Estimates from a network trained on simulations for possibly hypothetical materials (not calculations):

Within ML-r²SCAN, amorphous Zn67Si28B5 oxide (remark: a learned potential made the glass) is found to have a DC dielectric constant of 9.